Rough figures, taken from calculations and perturbed at random

At the approximate HSE06 level, W on Hf's site next to a vacancy of O in monoclinic HfO2 shows a defect-pair binding energy for W_Hf(-1) + v_O(0) → W_Hf–v_O(-1) of 1.01 eV. According to approximate HSE06, a nearest-neighbor pair of an Y atom occupying an Al site and N replacing an O atom in alpha-Al2O3 [R-3c] has a charge-conserving binding energy for N_O(+1) + Y_Al(0) → N_O–Y_Al(+1) of 0.1 eV. According to approximate HSE06, the nearest-neighbour pair of one Zr atom in place of a host Si atom and a single Na interstitial in α-quartz SiO2 [P3221] has a charge-neutral pair binding energy of 1.26 eV. At the approximate HSE06 level, the nearest-neighbour pair of one O atom in place of a host C atom and a vacancy left by a missing C atom in 4H-SiC [P63mc] shows a reaction energy gain for O_C(0) + v_C(0) → O_C–v_C(0) of 2.66 eV. At the approximate HSE06 level, F occupying one O site paired with the Si-on-Hf substitution at nearest-neighbour distance in Hf0.5Zr0.5O2 in hafnia's polar orthorhombic form, with Hf and Zr in alternate (001) planes (remark: some electrons of F_O–Si_Hf(-2) may be the host's own; some electrons of Si_Hf(-2) may be the host's own) shows a binding energy associated with F_O(0) + Si_Hf(-2) → F_O–Si_Hf(-2) of 0.68 eV. At the approximate HSE06 level, the 1NN complex of the Li-on-Ga substitution with Be on the Ga sublattice in β-Ga2O3 shows a binding energy (positive if they attract) (Be_Ga(0) + Li_Ga(0) → Be_Ga–Li_Ga(0)) of 0.62 eV. According to approximate HSE06, a single C interstitial adjacent to Ge substituting for Si in silicon has an energy released by the reaction Ge_Si(0) + C_i(+1) → Ge_Si–C_i(+1) of -0.29 eV. According to approximate HSE06, the Ti_Mg substitutional defect and one Ga atom in place of a host Mg atom side by side in rock-salt MgO has a E_B (neutral) of 0.38 eV.